About these data: all values are estimated by a machine-learned model of the named method and are neither calculated nor measured. Some random noise has been added.

The binding energy E_b for neutral defects (positive if bound) that ML-estimated HSE06 assigns to an iron–lithium defect pair (Fe_Si–Li_Si) in silicon is 1.5 eV.
Here the segregation energy (best interface site versus semiconductor bulk, negative values favour pile-up) for Pd2Si (Fe2P type) on Ge (111) with an interstitial iron atom at the interface (remark: an idealized interface) is given by ML-estimated r2SCAN as -2.00 eV.
The ML-estimated HSE06 data give the binding energy Eb for neutral pair from neutral constituents (positive = bound) for the H_Si–Pt_Ge pair in zinc-blende Si0.5Ge0.5 (an ordered alloy) as 1.4 eV.
Applied to a single Ge3NV defect in diamond cubic elemental silicon (Fd-3m), ML-estimated HSE06 gives the total association energy (energy released when the vacancy and all dopants come together, all species neutral) as about 3.97 eV.
This section concerns the Al (001)/ReB2 (10-10) (rhenium diboride type) stack with an amount of oxygen equivalent to 0.75 ML between the layers (remark: not checked against measurements), whose relaxed separation work (lower of the values for leaving the impurity on the film or on the substrate) in ML-estimated r2SCAN is 1.9 J/m2.
In ML-estimated HSE06, the binding energy (neutral pair from neutral constituents, positive = bound) associated with the rhenium–tantalum complex (Re_W–Ta_W) in tungstenite (WS2) (P6_3/mmc) is about 0.85 eV.
The ML-estimated HSE06 functional places the total binding energy (fully separated minus clustered, neutral charge states throughout) for a vacancy decorated with four B on adjacent substitutional sites in Si (elemental silicon) at about 2.2 eV.
